Estimated by a model fitted to DFT

CoGa3 (111) [P42/mnm] deposited on TlBiTe2 (0001) [R-3m] by estimated r²SCAN+rVV10 (remark: this method failed a lab check: work of separation) -> work of separation W_sep 0.8 J/m2
TiSi (001) [Pnma] deposited on CdTe (110) [F-43m] by estimated r²SCAN+rVV10 (remark: this method failed a lab check: work of separation) -> work of separation W_sep 1.2 J/m2